ML-r2SCAN meta-GGA predicts that OSc4Si2 (No. 139) has an average linear thermal expansion coefficient at room temperature of 11.8 ×10⁻⁶ K⁻¹.
ML-r²SCAN+rVV10 gives a (010)-oriented GeSeTe surface (No. 33) a surface energy of 0.26 J m⁻².
ML-r²SCAN+rVV10 with HSE06 band edges predicts that Ga_Cd in cadmium gallium selenide (CdGa2Se4) (No. 70) (remark: further charges may be stable) has a (+/0) defect level above the top of the valence band of 1.86 eV.
ML-r2SCAN meta-GGA gives the Ti-Ru-Pd compound TiRuPd6 (No. 123) a plasma frequency ωp of 3.58 eV.